Approximate values from a learned model for possibly hypothetical materials (not calculations)

Within ML-r2SCAN+rVV10, C6H6Cl2LiNO3S (P21/c, No. 14) is found to have a DOS effective mass md* of the conduction band of 7.1 mₑ.